# A fitted model's guesses for known or invented materials (not simulated directly)

a GaN channel with an a-Tb0.6In0.4O1.5 dielectric was studied in ML-r2SCAN with hybrid band edges (remark: a learned potential made the glass; this method failed a lab check; 4f levels left out), where its conduction band offset (CBO, Tb0.6In0.4O1.5 relative to GaN) equals -0.3 eV. amorphous Ti0.8Si0.2O2 on monolayer WS2 was studied in ML-r2SCAN with hybrid band edges (remark: a learned potential made the glass; this method failed a lab check), where its conduction band offset (CBO, Ti0.8Si0.2O2 relative to WS2) equals 0.3 eV. Within ML-r2SCAN with hybrid band edges, amorphous Al0.6Zr0.4N1.13 on GaN (remark: a learned potential made the glass; this method failed a lab check) is found to have a conduction band offset (CBO, Al0.6Zr0.4N1.13 relative to GaN) of 0.4 eV. Within ML-r2SCAN with hybrid band edges, a WS2 monolayer channel with an a-Sr0.7Ga0.3O1.15 dielectric (remark: a learned potential made the glass; this method failed a lab check) is found to have a conduction band offset (CBO, Sr0.7Ga0.3O1.15 relative to WS2) of 2.7 eV. Within ML-r2SCAN with hybrid band edges, a Ge channel with an a-Ti0.9P0.1O1.95 dielectric (remark: a learned potential made the glass; this method failed a lab check) is found to have a conduction band offset (CBO, Ti0.9P0.1O1.95 relative to Ge) of 1.2 eV. a GaN channel with an a-Zr0.6Ca0.4O1.6 dielectric was studied in ML-r2SCAN with hybrid band edges (remark: a learned potential made the glass; this method failed a lab check), where its conduction band offset (CBO, Zr0.6Ca0.4O1.6 relative to GaN) equals 1.7 eV. Within ML-r2SCAN with hybrid band edges, a GaN channel with an a-Ga2Sn2O7 dielectric (remark: a learned potential made the glass; this method failed a lab check) is found to have a conduction band offset (CBO, Ga2Sn2O7 relative to GaN) of -0.8 eV. Within ML-r2SCAN with hybrid band edges, a 4H-SiC channel with an a-Ti0.8Tm0.2O1.9 dielectric (remark: a learned potential made the glass; this method failed a lab check; 4f levels left out) is found to have a conduction band offset (CBO, Ti0.8Tm0.2O1.9 relative to 4H-SiC) of -0.4 eV. Within ML-r2SCAN with hybrid band edges, amorphous Y0.6Ga0.4O1.5 on monolayer MoS2 (remark: a learned potential made the glass; this method failed a lab check) is found to have a conduction band offset (CBO, Y0.6Ga0.4O1.5 relative to MoS2) of 2.5 eV. a MoS2 monolayer channel with an a-Hf0.6Ti0.4O2 dielectric was studied in ML-r2SCAN with hybrid band edges (remark: a learned potential made the glass; this method failed a lab check), where its conduction band offset (CBO, Hf0.6Ti0.4O2 relative to MoS2) equals 1.3 eV. Within ML-r2SCAN with hybrid band edges, a GaN channel with an a-Nb0.6Ge0.4O1.4N0.6 dielectric (remark: a learned potential made the glass; this method failed a lab check) is found to have a conduction band offset (CBO, Nb0.6Ge0.4O1.4N0.6 relative to GaN) of 0.5 eV. amorphous Dy0.9Ta0.1O0.97N0.42 on 4H-SiC was studied in ML-r2SCAN with hybrid band edges (remark: a learned potential made the glass; this method failed a lab check; 4f levels left out), where its conduction band offset (CBO, Dy0.9Ta0.1O0.97N0.42 relative to 4H-SiC) equals -0.3 eV.